Compound; Space group; Theory; Modulus of rigidity (G) [GPa]
ZnTe2; Pnma; ML-PBEsol; 17
CsNb₉P₂S₈; No. 12; ML-r2SCAN+rVV10; 41
Li2ThS3; C2/m; ML-r2SCAN+rVV10; 23
Li2WSiN4; I-42m; ML-r2SCAN+rVV10; 76
Sr₂PdPt₂; No. 71; ML-PBEsol; 34
Sr₂LaAgSe₄; No. 10; ML-r2SCAN+rVV10; 24
La₅Ir₄Pd; No. 123; ML-r2SCAN; 23
Ni6RuPt; Fm-3m; ML-r2SCAN; 106